strontium cobalt boride SrCo2B2 in I4/mmm, vacancy-mediated B self-diffusion, path: the easiest by ML-r2SCAN on a learned potential's paths -> migration energy 3.66 eV
Ce7SiN8 in Fm-3m, N migration by the vacancy mechanism, path: the easiest by ML-r2SCAN on a learned potential's paths -> migration energy 1.73 eV
CdCa3Se4 in P-43m, Se migration by the interstitial mechanism, path: the easiest by ML-r2SCAN on a learned potential's paths -> migration energy 0.46 eV
CaCl2 in Fm-3m, Cl migration by the interstitial mechanism, charge: -1, path: the easiest by ML-r2SCAN on a learned potential's paths -> migration energy 0.23 eV
Mg8Se7S in F-43m, interstitial S diffusion, path: the easiest by ML-HSE06 on a learned potential's paths -> migration energy 0.68 eV
RbS2AtO8 in C2/m, S migration by the vacancy mechanism, charge: 2, path: the easiest by ML-r2SCAN+U on a learned potential's paths -> migration energy 1.57 eV
lanthanum selenide La3Se4 in I-43d, vacancy-mediated La self-diffusion, path: the easiest by ML-r2SCAN on a learned potential's paths -> migration energy 1.57 eV
tantalum titanium nitride Ta2TiN in P63/mmc, interstitial N diffusion, path: the easiest by ML-r2SCAN on a learned potential's paths -> migration energy 1.85 eV
calcium bismuth oxide CaBi4O9 in P4/n, vacancy-mediated Ca self-diffusion, ion charge: 2, path: the easiest by ML-HSE06 on a learned potential's paths -> migration energy 2.76 eV
K7Ho6B6Te3ClO33 in P21/c, interstitial K diffusion, ion charge: 1, path: the easiest by ML-HSE06 on a learned potential's paths -> migration energy 0.48 eV
zinc chloride ZnCl2 in P-421m, vacancy-mediated Zn self-diffusion, ion charge: 2, path: the easiest by ML-r2SCAN on a learned potential's paths -> migration energy 0.64 eV
Nb2B3Sb in Imma, Sb migration by the interstitial mechanism, path: the easiest by ML-r2SCAN on a learned potential's paths -> migration energy 0.65 eV
bismuth yttrium sulfide BiYS3 in R3c, vacancy-mediated S self-diffusion, ion charge: -2, path: the easiest by ML-HSE06 on a learned potential's paths -> migration energy 0.57 eV
intermetallic Zr3TiCu2 in P4mm, vacancy-mediated Zr self-diffusion, path: the easiest by ML-r2SCAN on a learned potential's paths -> migration energy 0.60 eV
Sr3Sc2O5S in P4/mmm, interstitial Sr diffusion, ion charge: 2, path: the easiest by ML-HSE06 on a learned potential's paths -> migration energy 0.38 eV
Ba3SrTa12Nb4O44 in P6322, vacancy-mediated O self-diffusion, ion charge: -2, path: the easiest by ML-HSE06 on a learned potential's paths -> migration energy 0.84 eV
Sc2PdGa8 in P4/mmm, Ga migration by the interstitial mechanism, path: the easiest by ML-r2SCAN on a learned potential's paths -> migration energy 0.29 eV
cadmium telluride CdTe in F-43m, vacancy-mediated Cd self-diffusion, ion charge: 2, path: the easiest by ML-r2SCAN+rVV10 on a learned potential's paths -> migration energy 0.92 eV
lutetium thallium oxide Lu2TlO4 in Pbcn, vacancy-mediated Tl self-diffusion, ion charge: 3, path: the easiest by ML-r2SCAN on a learned potential's paths -> migration energy 1.35 eV
intermetallic Ba4SrCa2 in R-3m, interstitial Ba diffusion, path: the easiest by ML-r2SCAN on a learned potential's paths -> migration energy 0.22 eV
Ag3PTe4 in Pmn21, vacancy-mediated Ag self-diffusion, ion charge: 1, path: the easiest by ML-r2SCAN on a learned potential's paths -> migration energy 0.35 eV
Ca4OCl6 in P63mc, Ca migration by the vacancy mechanism, charge: 2, path: the easiest by ML-HSE06 on a learned potential's paths -> migration energy 1.05 eV
europium tin phosphide EuSnP in P4/nmm, vacancy-mediated Sn self-diffusion, path: the easiest by ML-r2SCAN+rVV10 on a learned potential's paths -> migration energy 0.59 eV
BaSr2As3O9 in P-1, vacancy-mediated O self-diffusion, ion charge: -2, path: the easiest by ML-HSE06 on a learned potential's paths -> migration energy 0.58 eV
Sr6Zn16N in Im-3m, Zn migration by the interstitial mechanism, path: the easiest by ML-r2SCAN on a learned potential's paths -> migration energy 0.22 eV
intermetallic ZrBa in Pm-3m, interstitial Ba diffusion, path: the easiest by ML-r2SCAN on a learned potential's paths -> migration energy 0.06 eV
strontium copper aluminum selenide SrCuAlSe3 in P21/m, vacancy-mediated Sr self-diffusion, ion charge: 1, path: the easiest by ML-r2SCAN on a learned potential's paths -> migration energy 1.17 eV
MgHgSe2 in C2/c, Hg migration by the vacancy mechanism, path: the easiest by ML-r2SCAN+rVV10 on a learned potential's paths -> migration energy 0.68 eV
Mg8Te7Se in F-43m, interstitial Se diffusion, path: the easiest by ML-HSE06 on a learned potential's paths -> migration energy 0.65 eV
Al6SiTe3O20 in Cmmm, interstitial Si diffusion, ion charge: 2, path: the easiest by ML-r2SCAN on a learned potential's paths -> migration energy 1.83 eV
La21Zr3Sc8 in Pm-3m, Sc migration by the interstitial mechanism, path: the easiest by ML-r2SCAN on a learned potential's paths -> migration energy 0.50 eV
bismuth magnesium oxide Bi4MgO8 in P1, vacancy-mediated Bi self-diffusion, ion charge: 2, path: the easiest by ML-r2SCAN on a learned potential's paths -> migration energy 1.63 eV